Values estimated by a neural network for known or invented materials (not first-principles results).

CdZnS2 (Pmn21); ML-r²SCAN; largest shear d 9 pC/N
silver zirconium telluride (Ag₄ZrTe₄) (I4̄2m, no. 121); ML-r2SCAN+rVV10 and r2SCAN; largest shear d 11 pC/N
Al2 O10 V1 W1 Zr2 (R32, no. 155); ML-r2SCAN+U and HSE06; largest shear d 3.2 pC/N
F3P11 (Cm); ML-r²SCAN; largest shear d 12 pC/N
Cd1 Cu2 Ge1 Se4 (Pmn2₁, no. 31); ML-r²SCAN; largest shear d 4 pC/N
Li2Co3O8 (P1); ML-r2SCAN+U and HSE06; largest shear d 9 pC/N
InVO3 (P1); ML-r2SCAN+U and HSE06; largest shear d 13 pC/N
ordered NbTl₃P₂Se₁.₅S₅.₅ (Pmc2₁, no. 26); ML-r²SCAN; largest shear d 21 pC/N
sodium calcium indium antimonide (Na₃Ca₃InSb₄) (P6₃mc, no. 186); ML-r2SCAN+rVV10 and r2SCAN; largest shear d 26 pC/N
N2 Nb1 O13 Pt1 Ta1 Ti1 (P312, no. 149); ML-r2SCAN and HSE06; largest shear d 7 pC/N
calcium copper platinum sulfide (Ca₇CuPt₂S₁₂) (C2, no. 5); ML-r2SCAN and HSE06; largest shear d 18 pC/N
Ag2 Ge1 Mg1 Te4 (I4̄2m, no. 121); ML-r2SCAN+rVV10 and r2SCAN; largest shear d 5 pC/N